ML estimates:

NiSb2O6 (#136) by ML-r2SCAN => Debye temperature from the mean phonon frequency 775 K
Zn2CaSb2 (#164) by ML-r2SCAN+rVV10 => Debye temperature from the mean phonon frequency 238 K
Tl7CaTeP7F48 (#143) by ML-r2SCAN => Debye temperature from the mean phonon frequency 647 K
BiOF (#129) by ML-r2SCAN+rVV10 => Debye temperature from the mean phonon frequency 428 K
In4La2Te3O18 (#7) by ML-r2SCAN => Debye temperature from the mean phonon frequency 687 K
VCs2Br2F4 (#69) by ML-r2SCAN+U => Debye temperature from the mean phonon frequency 356 K
MnZnTeS (#160) by ML-r2SCAN+rVV10 => Debye temperature from the mean phonon frequency 315 K
MgSb2F12 (#5) by ML-r2SCAN+rVV10 => Debye temperature from the mean phonon frequency 617 K
IrMgO3 (#62) by ML-r2SCAN => Debye temperature from the mean phonon frequency 715 K
WOs2MnLiO9 (#160) by ML-r2SCAN+U => Debye temperature from the mean phonon frequency 715 K
tetragonal AgTmTe2 by ML-r2SCAN+rVV10 => Debye temperature from the mean phonon frequency 177 K
K2BaGeSe2S2 (#5) by ML-r2SCAN+rVV10 => Debye temperature from the mean phonon frequency 283 K
IrF3 (#204) by ML-r2SCAN => Debye temperature from the mean phonon frequency 619 K
W3TiGaSi8N16 (#47) by ML-r2SCAN => Debye temperature from the mean phonon frequency 1026 K
Mg3SeS2 (#63) by ML-r2SCAN+rVV10 => Debye temperature from the mean phonon frequency 409 K
Gd3TaBi9SbO22 (P2/m) by ML-r2SCAN => Debye temperature from the mean phonon frequency 525 K
AuCa2Sb (#225) by ML-r2SCAN+rVV10 => Debye temperature from the mean phonon frequency 207 K
Mg4(CN2)N2 (Pnma) by ML-r2SCAN => Debye temperature from the mean phonon frequency 912 K
MoZn3O6 (#205) by ML-r2SCAN => Debye temperature from the mean phonon frequency 645 K
YRa2F7 (#14) by ML-r2SCAN => Debye temperature from the mean phonon frequency 395 K
LuSr2F7 (#14) by ML-r2SCAN => Debye temperature from the mean phonon frequency 450 K
Hg9CdZn14Se21S3 (#13) by ML-r2SCAN+rVV10 => Debye temperature from the mean phonon frequency 262 K
BeSiAsP (Cc) by ML-r2SCAN => Debye temperature from the mean phonon frequency 660 K
Dy3Se2Cl5 (Pnma) by ML-r2SCAN => Debye temperature from the mean phonon frequency 280 K
Rh25Bi2Ta18Sc14 (#229) by ML-r2SCAN => Debye temperature from the mean phonon frequency 279 K
TaRuO4 (#14) by ML-r2SCAN => Debye temperature from the mean phonon frequency 728 K
K2CuTaSe4 (Fddd) by ML-r2SCAN+rVV10 => Debye temperature from the mean phonon frequency 249 K
La4Mg2PdO12 (P-1) by ML-r2SCAN => Debye temperature from the mean phonon frequency 608 K
Sr3CaCoO6 (P1) by ML-r2SCAN => Debye temperature from the mean phonon frequency 575 K
ZnCr5O12 (C2/m) by ML-r2SCAN+U+rVV10 => Debye temperature from the mean phonon frequency 808 K
C3As2MoO9 (#164) by ML-r2SCAN+U => Debye temperature from the mean phonon frequency 998 K
UB2C2 (Pnnm) by ML-r2SCAN => Debye temperature from the mean phonon frequency 1087 K